Estimated by a model fitted to DFT

Crystal	Method	Remark	Work of separation [J m-2]
P4/mmm MnPt(110) on Cmce CoGe2(201)	ML-predicted r2SCAN+rVV10	-	3
ThN(111) (Fm-3m) grown on Ti2InN(10-10) (P6_3/mmc)	ML-predicted r2SCAN+rVV10	-	2
MgAg(100) (Pm-3m) grown on MgB2(10-11) (P6/mmm)	ML-predicted r2SCAN+rVV10	-	1.8
P-3m1 Sc2C(01-11) on Pnma NiSi(011)	ML-predicted r2SCAN+rVV10	-	3
Zr(10-11) (P6_3/mmc) grown on SbI3(10-11) (R-3)	ML-predicted r2SCAN+rVV10	this method failed a lab check: work of separation	2.7
SrIn2O4(101) (Pnma) grown on ScAlN2(010) (Pmc2_1) [wurtzite (10-10)]	ML-predicted r2SCAN+rVV10	-	1.8
Zr3Al3C5(0001) (P6_3/mmc) grown on ScAlN2(100) (Pmc2_1) [wurtzite (11-20)]	ML-predicted r2SCAN+rVV10	this method failed a lab check: work of separation	2.5
ZnSe(110) (F-43m) grown on SrTiN2(001) (P4/nmm)	ML-predicted r2SCAN+rVV10	-	0.6
Nb3B2(100) (P4/mbm) grown on CaCl2(010) (Pnnm)	ML-predicted r2SCAN+rVV10	this method failed a lab check: work of separation	1.3
ScAl3(110) (Pm-3m) grown on IrF3(10-14) (R-3c)	ML-predicted r2SCAN+rVV10	this method failed a lab check: work of separation	4.2
AlF3(01-12) (R-3c) grown on MgV2O6(001) (C2/m)	ML-predicted r2SCAN+rVV10	-	0.6
YB2(11-20) (P6/mmm) grown on VB2(10-11) (P6/mmm)	ML-predicted r2SCAN+rVV10	-	3.1
BeO(11-20) (P6_3mc) grown on RbLaSe2(10-14) (R-3m)	ML-predicted r2SCAN+rVV10	-	0.4
TbMg(110) (Pm-3m) grown on CoSn2(100) (I4/mcm)	ML-predicted r2SCAN+rVV10	-	2
P-6m2 WC(11-20) on Fm-3m ScN(100)	ML-predicted r2SCAN+rVV10	this method failed a lab check: work of separation	1.8
P63mc AlN(11-20) on Fm-3m Rb2S(110)	ML-predicted r2SCAN+rVV10	-	0.7
I4/mcm Fe2B(101) on R3m GeTe(11-20)	ML-predicted r2SCAN+rVV10	this method failed a lab check: work of separation	2
V2AlC(0001) (P6_3/mmc) grown on Si(111) (Fd-3m)	ML-predicted r2SCAN+rVV10	this method failed a lab check: work of separation	3.9
Cd(0001) (P6_3/mmc) grown on KI(110) (Fm-3m)	ML-predicted r2SCAN+rVV10	this method failed a lab check: work of separation	0.3
TaSe3(001) (P2_1/m) grown on TaGe2(10-10) (P6_222)	ML-predicted r2SCAN+rVV10	-	1.5
Pd4Se(100) (P-42_1c) grown on Ti5Te4(100) (I4/m)	ML-predicted r2SCAN+rVV10	-	2.1
Fm-3m Ag(111) on P63/mmc Ti3SiC2(0001)	ML-predicted r2SCAN+rVV10	-	3.3
Tl(10-11) (P6_3/mmc) grown on TaN(100) (Fm-3m)	ML-predicted r2SCAN+rVV10	-	1
Ta2Si(101) (CuAl2 structure) with a Sr(111) overlayer	ML-predicted r2SCAN+rVV10	this method has passed no lab check, and failed one on pairs that react	1.8